ML estimates for possibly hypothetical materials

We ran ML-DFT (r2SCAN) on Rh3Ga2S2 [#115] and found that its K_0 is 127 GPa.

We ran ML-DFT (r2SCAN) on CaAl4Pt2 [#65] and found that its predicted energy band gap is 0.00 eV.

We ran ML-DFT (r2SCAN) on KScTi2O6 [#11] and found that its ion-clamped dielectric constant (r²SCAN) is 3.90.

We ran ML-DFT (r2SCAN) on K2NaBr2ClO6 [#24] and found that its K_0 is 23.2 GPa.

We ran ML-DFT (r2SCAN) on an amorphous SiO2/HfO2 gate stack with 75% Y–25% In oxide dipole layer (remark: a learned potential made the glass; this method failed a lab check; the HfO2 is largely crystalline) and found that its shift in threshold voltage is -0.330 V.

We ran ML-DD-r2SCANH with spin-orbit coupling on CdBeS2 [R3m] and found that its predicted energy band gap is 3.53 eV.

When a tellurium substitutional on arsenic (TeAs) in Ba3Si2As4 [#15] is calculated with ML-hybrid DFT (HSE06) (remark: further charges may be stable), the (+1/0) thermodynamic transition level above the valence band edge is 1.33 eV.

We ran ML-DFT (r2SCAN) on YAg2Sn2 [#157] and found that its E_f is -0.33 eV/atom.

We ran ML-hybrid DFT (HSE06) on a nitrogen substitutional on selenium (NSe) in SrCa2Se3 [#164] (remark: further charges may be stable) and found that its (+1/0) thermodynamic transition level above the valence band edge is 0.49 eV.

We ran ML-r2SCAN+rVV10 on Ba5Sb2O2 [#12] and found that its average electron effective mass is 0.90 m_0.

We ran ML-DFT (r2SCAN) on Sr2HfSiO6 [#225] and found that its predicted energy band gap is 5.01 eV.

We ran ML-DFT (r2SCAN) on a TmMoO4Br(001) slab [#12] (remark: 4f levels left out) and found that its ionization potential is 7.85 eV.

When ThPd [#11] is calculated with ML-DFT (r2SCAN), the K_0 is 101 GPa.

We ran ML-DFT (r2SCAN) on the HfO2/crystalline MoZr interface, with 7 O/nm² at the interface (remark: a learned potential made the glass; this method failed a lab check) and found that its effective work function (EWF) is 3.64 eV.

We ran ML-hybrid DFT (HSE06) on the (11-20) surface of MgBa4Se5 [R3m] (from the bulk band edges) and found that its ionization potential is 4.78 eV.

When a carbon substitutional on nitrogen (CN) in Mg4P6N12S [#217] is calculated with ML-r2SCAN with HSE06 band edges (remark: further charges may be stable), the (0/−1) thermodynamic transition level above the valence band edge is 2.71 eV.